These calculated values have been blurred a little, so none is exact

We ran approximate HSE06 on interstitial Zr diffusion in Al2O3 [R-3c] (corundum, charge +4) (remark: 2 of the search's elastic bands or relaxations gave no result, which could hide a lower path) and found that its diffusion barrier (in all three dimensions) is 4.19 eV.
We ran approximate r2SCAN on interstitial Ru diffusion in Sc2O3 [Ia-3] (bixbyite, charge +2) (remark: At the highest saddle the closed shell isn't the lowest electronic state; If the spin changes on the way, to 2 unpaired electrons, the barrier in r2SCAN could be as low as 3.01 eV; If the spin changes on the way, to 2 unpaired electrons, the barrier in HSE06 could be as low as 3.08 eV) and found that its migration barrier (in all three dimensions) is 3.91 eV.
When N migration by the interstitial mechanism in MgO [Fm-3m] (rock-salt, charge +1, unpaired electrons: 2) is calculated with approximate HSE06, the migration barrier (in all three dimensions) is 2.5 eV.
When As_i, q = +3 in bixbyite In2O3 is calculated with approximate r2SCAN, the rate-limiting migration barrier (in all three dimensions) is 1.48 eV.
We ran approximate r2SCAN on Ru_Pt with a neighbouring V_Pt in Pt (fcc) (remark: The final single points moved r2SCAN's barrier by -0.27 eV, so it depends on the k-points, or on which electronic state a run finds) and found that its migration barrier (in all three dimensions) is 1.53 eV.
We ran approximate HSE06 on C migration by the interstitial mechanism in AlN [P63mc] (wurtzite, charge -2) (remark: In r2SCAN a form with the displaced host atom further from the guest, or the host further rearranged, lies up to 0.1 eV below the lowest compact form) and found that its energy barrier for diffusion (excluding formation) (in all three dimensions) is 2.06 eV.
We ran approximate r2SCAN on Co interstitial in charge state 0 in La2O3 (hexagonal, unpaired electrons: 1) and found that its activation energy for migration (within the (0 0 1) plane) is 0.53 eV.
When silver migration by the interstitial mechanism in GaSb [F-43m] (zinc-blende, charge +1) is calculated with approximate HSE06, the diffusion barrier (in all three dimensions) is 0.39 eV.
We ran approximate r2SCAN on vacancy-mediated Sn diffusion in Al [Fm-3m] (fcc, on Al's site, paired with a vacancy of Al) and found that its migration enthalpy (in all three dimensions) is 0.77 eV.
When S migration by the vacancy mechanism in ZrN [Fm-3m] (rock-salt, on N's site, paired with a vacancy of N) is calculated with approximate r2SCAN, the energy barrier for diffusion (excluding formation) (in all three dimensions) is 3.61 eV.
When diffusing Ni interstitials carrying total charge +2 in tetragonal SrTiO3 is calculated with approximate r2SCAN (remark: At the highest saddle the closed shell isn't the lowest electronic state; If the spin changes on the way, to 2 unpaired electrons, the barrier in r2SCAN could be as low as 1.77 eV; If the spin changes on the way, to 2 unpaired electrons, the barrier in HSE06 could be as low as 1.78 eV), the migration barrier (in all three dimensions) is 3.02 eV.
We ran approximate r2SCAN on interstitial iron diffusion in GeO2 [P42/mnm] (rutile, charge +2) (remark: At the highest saddle the closed shell isn't the lowest electronic state; If the spin changes on the way, to 4 unpaired electrons, the barrier in r2SCAN could be as low as 0.62 eV; If the spin changes on the way, to 2 unpaired electrons, the barrier in r2SCAN in the smaller cell could be as low as 1.18 eV) and found that its diffusion barrier (along [0 0 1]) is 2.75 eV.
When N interstitial in charge state 0 in zinc-blende InP (unpaired electrons: 1) is calculated with approximate r2SCAN (remark: In r2SCAN, at the highest saddle, a mostly filled level lies 0.20 eV above the host's conduction edge, so with that method's gap the defect may not hold this charge there), the migration barrier (in all three dimensions) is 1.61 eV.
When interstitial Pd atoms with charge +2 in ZrSiO4 [I41/amd] (zircon-type) is calculated with approximate r2SCAN, the rate-limiting migration barrier (along [0 0 1]) is 0.79 eV.
When the 0 state of Ar on interstitial sites in wurtzite BeO is calculated with approximate r2SCAN, the diffusion barrier (in all three dimensions) is 1 eV.
When vanadium interstitial migration in cubic boron monoarsenide [F4̄3m] (zinc-blende, 1+ charge state, unpaired electrons: 2) is calculated with approximate HSE06, the migration barrier for 3D diffusion is 2.53 eV.
When P atom at an interstitial site carrying total charge +3 in SiC [P63mc] (4H) is calculated with approximate HSE06, the hopping barrier for long-range diffusion (within the (0 0 1) plane) is 0.73 eV.
When mobile interstitial W in the +3 charge state in GaN (wurtzite, unpaired electrons: 1) is calculated with approximate HSE06, the activation energy for migration (within the (0 0 1) plane) is 1.47 eV.
We ran approximate r2SCAN on Pt in interstitial configuration carrying total charge 0 in In0.5Ga0.5As, with In and Ga in alternate (001) planes (the real alloy is mostly random) and found that its diffusion barrier (in all three dimensions) is 0.68 eV.
When P on As moving with a neighbouring V_As [-1] in GaAs [F-43m] (zinc-blende) is calculated with approximate HSE06, the rate-limiting migration barrier (in all three dimensions) is 2.68 eV.
When the +2 state of Ge on interstitial sites in garnet Y3Al5O12 is calculated with approximate r2SCAN, the migration barrier (along [1 1 -1]) is 1.06 eV.
We ran approximate r2SCAN on F_O + V_O complex with charge +3 in bixbyite Y2O3 (remark: The guest and the vacancy have formal charges of one sign, so they may repel, and be kept together only by the definition) and found that its kinetic barrier to long-range diffusion (in all three dimensions) is 1.42 eV.
When Zn in interstitial configuration carrying total charge 0 in SiO2 (α-quartz) is calculated with approximate HSE06, the migration energy (along [0 0 1]) is 0.03 eV.
When Zr-site Ga with an adjacent Zr vacancy with charge -5 in ZrO2 [P21/c] (monoclinic) is calculated with approximate r2SCAN (remark: The guest and the vacancy have formal charges of one sign, so they may repel, and be kept together only by the definition), the migration barrier (along [0 1 0]) is 2.5 eV.
We ran approximate HSE06 on H_int^-1 in SiGe (ordered zinc-blende) and found that its migration barrier (in all three dimensions) is 0.63 eV.
We ran approximate r2SCAN on Fe atom at an interstitial site in charge state +1 in WS2 (bulk 2H, unpaired electrons: 3) and found that its migration barrier (within the (0 0 1) plane) is 0.35 eV.